# Surrogate-model predictions for possibly hypothetical materials (not simulated directly)

crystal & theory & electron barrier [eV] \\
\hline
Pt₃Sn(111)/ZrO₂(001) (baddeleyite type) & ML-r2SCAN+rVV10 with HSE06 band edges & 1.70 \\
Pt(111) on TiO2-ended BaTiO3(001) (cubic perovskite structure) & ML-r2SCAN+rVV10 with HSE06 band edges & 0.54 \\
Cu(001)/Zr-terminated orthorhombic perovskite-structured SrZrO₃(101) & ML-r2SCAN+rVV10 with HSE06 band edges & 1.90 \\
Sb(0001)/scheelite-structured CaMoO₄(112) & ML-r2SCAN+rVV10 with HSE06 band edges & 0.79 \\
NiAl(110) on SiC(10−10) (4H structure) & ML-r2SCAN+rVV10 with HSE06 band edges & 1.68 \\
Rh(111)/Al₂O₃(11−20) (corundum type) & ML-r2SCAN+rVV10 with HSE06 band edges & 3.72 \\
Pd(001)/orthorhombic perovskite-structured LaGaO₃(010) & ML-r2SCAN+rVV10 with HSE06 band edges & 3.38 \\
Rh(111) on AlN(10−10) (wurtzite structure) & ML-r2SCAN+rVV10 with HSE06 band edges & 3.43 \\
Cu₃Au(111)/B-type pentoxide-structured Nb₂O₅(100) & ML-r2SCAN+rVV10 with HSE06 band edges & 0.33 \\
Co(0001)/lithium niobate-structured LiTaO₃(11−20) & ML-r2SCAN+rVV10 with HSE06 band edges & 1.47 \\
Ni(001)/scheelite-structured CaMoO₄(112) & ML-r2SCAN+rVV10 with HSE06 band edges & 0.74 \\
V(110)/fluorite-structured ThO₂(111) & ML-r2SCAN+rVV10 with HSE06 band edges & 1.57 \\
Sb(0001)/rock salt-structured KBr(001) & ML-r2SCAN+rVV10 with HSE06 band edges & 3.12 \\
Cu₃Au(111)/orthorhombic perovskite-structured LaScO₃(100) & ML-r2SCAN+rVV10 with HSE06 band edges & 2.62 \\
TiN(001)/scheelite-structured CaMoO₄(001) & ML-r2SCAN+rVV10 with HSE06 band edges & 0.34 \\
Rh(001)/fluorite-structured PbF₂(111) & ML-r2SCAN+rVV10 with HSE06 band edges & 2.75 \\
Ni(001)/fluorite-structured CaF₂(110) & ML-r2SCAN+rVV10 with HSE06 band edges & 4.11 \\
Pd(001)/rock salt-structured NaF(110) & ML-r2SCAN+rVV10 with HSE06 band edges & 4.05 \\
Pt₃Sn(111)/orthorhombic perovskite-structured YAlO₃(100) & ML-r2SCAN+rVV10 with HSE06 band edges & 3.87 \\
Zn(0001)/rhombohedral trifluoride-structured AlF₃(11−20) & ML-r2SCAN+rVV10 with HSE06 band edges & 1.31 \\
Ga(010)/thortveitite-structured Y₂Si₂O₇(110) & ML-r2SCAN+rVV10 with HSE06 band edges & 2.38 \\
AgMg(110)/lithiophosphate-structured Li₃PO₄(110) & ML-r2SCAN+rVV10 with HSE06 band edges & 3.74 \\
Sb(0001) on AlF3(10−10) (rhombohedral trifluoride structure) & ML-r2SCAN+rVV10 with HSE06 band edges & 2.19 \\
Au(001) on Hf-ended SrHfO3(101) (orthorhombic perovskite structure) & ML-r2SCAN+rVV10 with HSE06 band edges & 3.12 \\
Ga(010)/C(001) (diamond type) & ML-r2SCAN+rVV10 with HSE06 band edges & 4.38 \\
Au(111)/B-type pentoxide-structured Nb₂O₅(100) & ML-r2SCAN+rVV10 with HSE06 band edges & 0.48 \\
CoAl(110)/B-type pentoxide-structured Nb₂O₅(100) & ML-r2SCAN+rVV10 with HSE06 band edges & 0.49 \\
Zr(0001)/Ga₂O₃(100) (β-gallia type) & ML-r2SCAN+rVV10 with HSE06 band edges & 0.12 \\
Cu(001)/rock salt-structured BaO(001) & ML-r2SCAN+rVV10 with HSE06 band edges & 1.30 \\
In(101)/Al₂O₃(0001) (corundum type) & ML-r2SCAN+rVV10 with HSE06 band edges & 4.85 \\
NiAl(110)/scheelite-structured CaMoO₄(001) & ML-r2SCAN+rVV10 with HSE06 band edges & 0.53 \\
CuZn(110) on Mg2SiO4(100) (olivine structure) & ML-r2SCAN+rVV10 with HSE06 band edges & 3.43 \\